Learned estimates of DFT results (not calculations):

ML-r²SCAN+rVV10 run on AuIn3P2Te2 in P-4m2, (112) surface finished: surface energy = 0.53 J/m²
ML-DFT-r2SCAN run on Y2Co2C3 in P-4m2, (111) surface finished: work function = 3.28 eV
ML-GW (G0W0@r²SCAN) run on Ba4SiTe2 in I-42d finished: estimated band gap = 1.35 eV
ML-HSE06 + SOC run on MgZnO (37.5% Mg)–AlGaN (25% Al) heterointerface, pseudomorphic on ZnO(0001) (remark: this method failed a lab check) finished: hole barrier from the first layer into the second = -0.16 eV
ML-r²SCAN+rVV10 with HSE06 band edges run on Fe(100)/1L-Bi2Te3 contact (remark: this method failed a lab check) finished: electron barrier = -0.68 eV
ML-DFT-r2SCAN run on Se65Si23P12 glass (remark: a learned potential made the glass) finished: static dielectric constant = 6.68
ML-r²SCAN+U run on SrLaMnVO6 in Pc finished: hole mass = 5.2 m_e
ML-DFT-r2SCAN run on cubic CaYIr2 in No. 225, (1 0 0) surface finished: work function = 3.36 eV
ML-DFT-r2SCAN run on SiO2-SrO-La2O3 glass (molar ratio 71.8:25.6:2.6) (remark: a learned potential made the glass) finished: formation energy = -3.07 eV/atom
ML-r²SCAN+rVV10 run on Ta(110) on V-ended V3Si(001) (A15 structure) (remark: this method failed a lab check) finished: work of separation = 4.71 J/m²
ML-r²SCAN with HSE06 band edges run on rhombohedral In6TeO12 in No. 148, Gd replacing In (Gd_In), in the growth limit that most favours this defect (remark: further charges may be stable) finished: formation energy with Fermi level in mid gap = 0.13 eV
ML-DFT-r2SCAN run on Dy3U2V4 in C2/m, (100) surface finished: work function = 3.02 eV
ML-r²SCAN+rVV10 run on monoclinic HfS3(001) grown on hexagonal Ta2AlC(0001) (remark: this method failed a lab check) finished: work of separation = 3.27 J/m²
ML-DFT-r2SCAN run on Ti3Os2Zn in P4/mmm finished: energy of formation = -0.62 eV per atom
ML-DFT-r2SCAN run on Sr4Pt2Ga3 in C2/m finished: estimated band gap = 0.00 eV
ML-DFT-r2SCAN run on SbBO3 in P-4m2 (remark: without LO-TO splitting) finished: top optical phonon = 1238 cm⁻¹
ML-DFT-r2SCAN run on rhombohedral W3Ta3Al2 in No. 155, (0001) surface finished: surface energy = 2.76 J/m²
ML-r²SCAN+rVV10 run on amorphous Zn46Al41Sb13 oxide (remark: a learned potential made the glass) finished: Young's modulus = 115 GPa
ML-r²SCAN+rVV10 run on tetragonal Nb5Te4(110) grown on chalcopyrite ZnSnSb2(110) (remark: this method failed a lab check) finished: work of separation = 0.57 J/m²
ML-HSE06 + SOC run on InAlAs (31.25% In)–Al0.9375Ga0.0625As0.6875Sb0.3125 heterointerface, pseudomorphic on In0.75Al0.25As(001) (remark: this method failed a lab check) finished: electron barrier from the first layer into the second = 0.05 eV
ML-HSE06 + SOC run on MgSSe (75% Se)–InAlP (56.25% In) heterointerface, pseudomorphic on In0.9375Al0.0625As(001) (remark: this method failed a lab check) finished: electron barrier from the first layer into the second = -0.44 eV
ML-DFT-HSE06 run on rhombohedral Co2Se2Te in No. 166 finished: estimated band gap = 0.00 eV
ML-DFT-r2SCAN run on orthorhombic La3Mg2Pd3 in No. 63, (1 3 0) surface finished: work function = 3.05 eV
ML-r²SCAN+rVV10 run on tetragonal CaPdP in No. 109 finished: estimated band gap = 0.00 eV
ML-DFT-r2SCAN run on monoclinic MgSnO3 in No. 15, (1 1 0) surface finished: ionization potential = 6.79 eV
an ML model of a dielectric-dependent hybrid + SOC run on β-(In0.25Ga0.75)2O3–β-Al0.75In0.5Ga0.75O3 heterointerface, pseudomorphic on β-Al0.75Ga1.25O3(−201) (remark: this method failed a lab check) finished: hole barrier from the first layer into the second = 0.04 eV
ML-DFT-r2SCAN run on monoclinic Pu3NpPa4Mo4O24 in No. 5 finished: mean electron mass = 15.8 electron masses
ML-r²SCAN+rVV10 with HSE06 band edges run on Fm-3m SrCl2(111) on Fm-3m PbSe(111), fit 2 finished: valence offset (film less substrate) = -3.96 eV
ML-DFT-HSE06 run on tetragonal PtEuTaO6 in No. 102 finished: estimated band gap = 2.52 eV
ML-DFT-HSE06 run on monoclinic Bi4Ti3O12, H interstitial (H_i) (remark: further charges may be stable) finished: transition level above valence band (+1/0) = 3.16 eV
ML-DFT-r2SCAN run on rhombohedral Y4Ca3 in No. 166 finished: resistivity at 300 K = 76 μΩ cm
ML-DFT-r2SCAN run on solid solution of sodium in palladium at a temperature of 750 K finished: free energy of segregation to grain boundaries = -0.22 eV